Task: estimate the ML-r²SCAN result for the tantalum zirconium nitride TaZr₄N₆ (C2/m).
Answer: shear modulus G 154 GPa

Q: What does ML-r²SCAN give for Rb₁₂Si₁₀Ge₁₀Te₂₃Se₂₃ (Imma)?
A: The hole effective mass is 2.68 m_e.

Q: What does ML-r2SCAN+U give for V₂Zn₃BiRhO₁₁ (Pbcm)?
A: The estimated band gap E_g is 1.80 eV.

Q: What does ML-RPBE give for a (010) slab of Mn-Al-Co-Sn compound Mn₂AlCo₄Sn₄ (P1)?
A: The adsorption energy of atomic nitrogen at the GGA-RPBE level is -0.26 eV.

Q: What does ML-r2SCAN+rVV10 give for BaSrCr2Pt2S2O16 (P-1)?
A: The m_e* is 12.3 m_e.

Q: What does ML-r²SCAN give for a (100) slab of Pd-Hf-In compound Pd₂HfIn (Fm3̄m)?
A: The vacuum work function is 4.34 eV.

Q: What does ML-r²SCAN give for U3Pd2Tl3 (P-62m)?
A: The shear modulus G is 29.0 GPa.

Task: estimate the ML-r2SCAN+rVV10 result for the Ga₂Se₅ bilayer (space group No. 15) (remark: this method failed a lab check).
Answer: work of adhesion 0.282 J/m²

Task: estimate the ML-HSE06 + spin-orbit coupling result for In0.3125Al0.6875As0.6875P0.1875Sb0.125/InAs on GaP(001) (remark: this method failed a lab check).
Answer: valence band offset ΔE_v (positive if lower in InAs) -0.37 eV

Task: estimate the ML-r²SCAN result for a (151) slab of lanthanum iron hafnium nitride LaFeHf₂N₄ (Cmcm).
Answer: surface energy 1.50 J/m²

Task: estimate the ML-DD-RSH-CAM result for tellurium on the fluorine site in Sr₂TeF₂ (I4/mmm) (remark: further charges may be stable).
Answer: acceptor level (0/-) above E_v 1.22 eV

Q: What does ML-r2SCAN+U+rVV10 give for K₂WBr₄Cl₂ (C2/m) (remark: without LO-TO splitting)?
A: The ω_max(Γ) is 313 cm^-1.